Q: What does ML-r²SCAN+rVV10 with HSE06 band edges give for P6/mmm YSi2(10-11) on Fm-3m MgS(100) (remark: this method failed a lab check)?
A: The Φ_Bn is 1.50 eV.

Task: estimate the ML-r²SCAN+rVV10 with HSE06 band edges result for cubic SrHg(110) on top of tetragonal HgCdTe₂(001) [zincblende (100)] (remark: this method failed a lab check).
Answer: Φ_Bn -0.36 eV